Surrogate-model predictions

At the ML-predicted r2SCAN+rVV10 level, a P63/mmc Ti3SiC2 (0001)/Pnma SrCaSn (100) junction (remark: this method failed a lab check: work of separation) shows a work of separation of 1.9 J/m².
According to ML-predicted r2SCAN+rVV10, a P63/mmc TiSe (10-10)/Fm-3m KI (100) junction (remark: this method failed a lab check: work of separation) has a work of separation of 0.3 J/m².
According to ML-predicted r2SCAN+rVV10, P63/mmc Ru(10-10) on P63/mmc NiAs(10-10) has a work of separation of 3.2 J/m².
According to ML-predicted r2SCAN+rVV10, a P-4m2 Ga2AsP (112) [zincblende (110)]/R-3m RbLaO2 (10-14) junction has a work of separation of 0.6 J/m².
At the ML-predicted r2SCAN+rVV10 level, a P6/mmm LaCu2 (10-11)/P63/mmc AuSn (10-11) junction shows a work of separation of 2.2 J/m².
At the ML-predicted r2SCAN+rVV10 level, Pm-3m Ba3SnO(110) on Pnna SnWO4(010) (remark: this method failed a lab check: work of separation) shows a work of separation of 1.3 J/m².
According to ML-predicted r2SCAN+rVV10, a Fm-3m ThGe (100)/R-3m CuCrO2 (1-102) junction (remark: this method failed a lab check: work of separation) has a work of separation of 1.5 J/m².
At the ML-predicted r2SCAN+rVV10 level, a Fm-3m Rh (111)/Fm-3m LaP (100) junction (remark: this method failed a lab check: work of separation) shows a work of separation of 2.8 J/m².